ML-RPBE gives the (103) surface of N2Pd [I4/mmm] a work function of 4.4 eV.

ML-DFT-r2SCAN gives amorphous Te33Ga27Si23Zn17 oxide (remark: a learned potential made the glass) a static dielectric constant of 11.

ML-DFT-r2SCAN predicts that a (0001) slab of Co1 Ni2 [R-3c] has an adsorption energy of O by r2SCAN of 0.1 eV.

ML-r²SCAN with HSE06 band edges predicts that ZrGa2/InP(110) (remark: this method failed a lab check) has an electron barrier of 0.2 eV.

ML-DFT-r2SCAN gives Ni3PtSi4 [Pmm2] a shear modulus of 81 GPa.

ML-DFT-r2SCAN gives Co76B12W6Al6 metallic glass (remark: a learned potential made the glass) a formation energy of 0.1 eV/atom.

ML-r²SCAN and r²SCAN+rVV10 predicts that ClO2Br [P212121] has a static dielectric constant of 10.

ML-r²SCAN+rVV10 gives amorphous 44.7Ta2O5-37.4SiO2-17.9Bi2O3 (mol%) (remark: a learned potential made the glass) a density of 6.7 g/cm³.